Output of a DFT surrogate for materials that may not exist

ML-r²SCAN shifted to the HSE06 gap run on Gd2(CN2)NI (space group No. 65) finished: index of refraction along c at a wavelength of 589 nm = 2.41
ML-r²SCAN shifted to the HSE06 gap run on CsGeB3O7 (space group Pna21) finished: index of refraction along c at a wavelength of 589 nm = 1.58
ML-r²SCAN shifted to the HSE06 gap run on Cs3SmV2O8 (space group No. 164) finished: index of refraction along c at a wavelength of 589 nm = 1.91
ML-r²SCAN+rVV10 shifted to the HSE06 gap run on Ca4GeI4 (space group No. 12) finished: index of refraction along c at a wavelength of 589 nm = 2.82
ML-r²SCAN+rVV10 shifted to the HSE06 gap run on K2LiMgCl5 (space group Cmc21) finished: index of refraction along c at a wavelength of 589 nm = 1.64
ML-r²SCAN+rVV10 shifted to the HSE06 gap run on LaScH2Cl4 (space group No. 187) finished: index of refraction along c at a wavelength of 589 nm = 1.97
ML-r²SCAN shifted to the HSE06 gap run on NiSnTe3 (space group No. 140) finished: index of refraction along c at a wavelength of 589 nm = 4.45
ML-r²SCAN+U+rVV10 shifted to the HSE06 gap run on MnScCl6 (space group No. 5) finished: index of refraction along c at a wavelength of 589 nm = 2.07
ML-r²SCAN+rVV10 shifted to the HSE06 gap run on FrK2CdBr5 (space group No. 71) finished: index of refraction along c at a wavelength of 589 nm = 1.80
ML-r²SCAN shifted to the HSE06 gap run on InAsF6 (space group No. 148) finished: index of refraction along c at a wavelength of 589 nm = 1.66
ML-r²SCAN+rVV10 shifted to the HSE06 gap run on Cs2PdSe2 (space group No. 71) finished: index of refraction along c at a wavelength of 589 nm = 2.21
ML-r²SCAN+U shifted to the HSE06 gap run on K2V4SnSe4O8 (space group No. 44) finished: index of refraction along c at a wavelength of 589 nm = 2.42
ML-r²SCAN+rVV10 shifted to the HSE06 gap run on CsTlPdI4 (space group No. 47) finished: index of refraction along c at a wavelength of 589 nm = 2.39
ML-r²SCAN shifted to the HSE06 gap run on SrPbTeO6 (space group P312) finished: index of refraction along c at a wavelength of 589 nm = 1.86
ML-r²SCAN+rVV10 shifted to the HSE06 gap run on Sr2Mg2Bi2O (space group No. 139) finished: index of refraction along c at a wavelength of 589 nm = 3.59
ML-r²SCAN+U shifted to the HSE06 gap run on LaTi3O6 (space group No. 53) finished: index of refraction along c at a wavelength of 589 nm = 2.50
ML-r²SCAN shifted to the HSE06 gap+SOC run on Tl2PbNpCl8 (space group No. 10) finished: index of refraction along c at a wavelength of 589 nm = 2.02
ML-r²SCAN+U shifted to the HSE06 gap run on V3O2H5 (space group No. 71) finished: index of refraction along c at a wavelength of 589 nm = 2.65
ML-r²SCAN shifted to the HSE06 gap run on Rb3EuP2O6 (space group P-3m1) finished: index of refraction along c at a wavelength of 589 nm = 1.71
ML-r²SCAN shifted to the HSE06 gap run on LaScB3AsO10 (space group No. 38) finished: index of refraction along c at a wavelength of 589 nm = 1.84
ML-r²SCAN+rVV10 shifted to the HSE06 gap run on Ba2ZnSb2 (space group No. 72) finished: index of refraction along c at a wavelength of 589 nm = 4.10
ML-r²SCAN+U shifted to the HSE06 gap run on Ba3Ti3MnBe2O14 (space group No. 2) finished: index of refraction along c at a wavelength of 589 nm = 2.26
ML-r²SCAN shifted to the HSE06 gap run on Sr2TaN3 (space group Cmce) finished: index of refraction along c at a wavelength of 589 nm = 2.43
ML-r²SCAN+rVV10 shifted to the HSE06 gap run on Th6TeH6Se6S2 (space group No. 166) finished: index of refraction along c at a wavelength of 589 nm = 2.91
ML-r²SCAN shifted to the HSE06 gap run on Ba6HoSc(BO3)6 (space group R-3) finished: index of refraction along c at a wavelength of 589 nm = 1.79
ML-r²SCAN+rVV10 shifted to the HSE06 gap run on Th2H2TeO2 (space group No. 166) finished: index of refraction along c at a wavelength of 589 nm = 2.74
ML-r²SCAN shifted to the HSE06 gap run on Gd2(CN2)NCl (space group No. 5) finished: index of refraction along c at a wavelength of 589 nm = 2.30
ML-r²SCAN+rVV10 shifted to the HSE06 gap run on MgAl2Te4 (space group No. 82) finished: index of refraction along c at a wavelength of 589 nm = 2.74
ML-r²SCAN+U+rVV10 shifted to the HSE06 gap run on MnScKBr6 (space group No. 149) finished: index of refraction along c at a wavelength of 589 nm = 1.86
ML-r²SCAN shifted to the HSE06 gap run on CsBa2TaO5 (space group No. 71) finished: index of refraction along c at a wavelength of 589 nm = 1.98
ML-r²SCAN shifted to the HSE06 gap run on BaPt(BO3)2 (space group R-3) finished: index of refraction along c at a wavelength of 589 nm = 1.88
ML-r²SCAN+rVV10 shifted to the HSE06 gap run on RbLaSe2 (space group No. 166) finished: index of refraction along c at a wavelength of 589 nm = 2.25